Estimates, from a fitted model

# ML-estimated bulk modulus [GPa]
Te4Co3 (C2/m, monoclinic) is 73
Be4Ti2O7(OH)2 is 90
Mo3Pd2Se is 200
EuWO3 is 170
IrLa is 100
Mn3.63Sn0.37 is 100
Sr2BaCu2(BiO4)2 is 74
ZrTiNi5 is 170